Throughout this document, values are a machine-learned model's estimates of what the named functional would produce, not calculations or measurements. Some random noise has been added.

For reference, the surrogate hybrid DFT (HSE06) binding energy (neutral defects, > 0 is attractive) for a pair made of substitutional nitrogen on the oxygen site and a vacancy on the hafnium sublattice in m-HfO$_{2}$ is 2.1 eV.
In surrogate hybrid DFT (HSE06), the binding energy of the complex for neutral defects (positive if bound) associated with a defect pair of an indium substitutional and an iron substitutional (InGe–FeGe) in diamond-cubic Ge is 0.15 eV.
The binding energy (> 0 is attractive) for neutral pair from neutral constituents for a pair made of phosphorus incorporated on the tellurium sublattice and selenium incorporated on the tellurium sublattice in ZnTe, according to surrogate hybrid DFT (HSE06), is 0.1 eV.
This section concerns a vanadium interstitial defect complexed with a Na interstitial defect in Ge, whose association energy (positive = bound) for neutral defects in surrogate hybrid DFT (HSE06) is 0.7 eV.
Going by surrogate hybrid DFT (HSE06), the binding energy of the complex (neutral pair from neutral constituents, isolated defects minus complex) for a hydrogen interstitial defect neighboring a nickel interstitial defect (H_i–Ni_i) in h-BN should be 2.1 eV.
Estimated dopant segregation energy for interstitial niobium placed at the ZrVSi-on-Si (110) interface (remark: an idealized interface) (surrogate DFT (r2SCAN)): -2.0 eV.
Using surrogate hybrid DFT (HSE06), we find that the defect-defect binding energy for an added manganese atom on top of the layer adjacent to the Se_S substitutional defect in WS$_2$ monolayer (remark: all defects neutral) is about 0.7 eV.
As for an overlayer of Pd (001) on baddeleyite-type ZrO$_2$ (-111) with 9.0 atoms of fluorine per square nanometre at the buried interface (remark: this method failed a lab check: a work of adhesion's change between two substrates), the interfacial work of separation (both surfaces relaxed, impurity retained by the one that binds it more strongly) with surrogate r²SCAN+rVV10 comes out at 1.66 J/m^2.
Q: What is the surrogate hybrid DFT (HSE06) cluster binding energy (isolated neutral vacancy and dopants minus the neutral cluster) for a complex of one vacancy and two P and one C on adjoining lattice sites in diamond cubic Si? A: 3.9 eV.
The table lists the surrogate DFT (r2SCAN) relaxed film-substrate work of separation for Au (001) on TaN-terminated Ta$_2$N (10-11) with 7.8e14 atoms/cm² of oxygen between them (remark: not checked against measurements) as 0.04 J/m^2.
For the relaxed adhesion energy (work per area to split the interface, minimized over which surface keeps the impurity) for MgTiO$_3$ (10-14) coated with Sb (0001), with 10.0 atoms of hydrogen per square nanometre at the boundary (remark: not checked against measurements), the surrogate DFT (r2SCAN) value is 0.3 J/m^2.
The total binding energy (neutral cluster relative to all its separate neutral parts, positive if bound) that surrogate hybrid DFT (HSE06) assigns to a single Ga2BV defect in diamond-cubic germanium (Fd-3m, No. 227) is 1.3 eV.
The relaxed work of separation (cost per unit area of detaching the film, with the impurity on the more favourable face) for the interface between Rh (001) and IrO$_2$ (100) containing a sheet density of 1.1e15 aluminum atoms per cm² (remark: not checked against measurements), according to surrogate DFT (r2SCAN), is 2.98 J/m^2.
Turning to a film of Au (111) on O-terminated PtCoO$_2$ (0001) with 2.1e14 nitrogen atoms per square centimetre at the interface (remark: this method has passed no lab check, and failed one on pairs that react), the surrogate r²SCAN+rVV10 work of separation after relaxation amounts to 1.69 J/m^2.
Method: surrogate hybrid DFT (HSE06); property: binding energy (positive if they attract) (between neutral defects); structure: a substitutional N impurity neighboring a substitutional Al impurity in diamond-cubic Ge; value: 2.0 eV.
What does surrogate r²SCAN+rVV10 give for the relaxed work of separation (impurity left on the energetically preferred surface) of Au (001)/Ni$_2$B (112) with 2.4 atoms of zirconium per square nanometre between film and substrate (remark: this method has passed no lab check, and failed one on pairs that react)? 3.29 J/m^2.
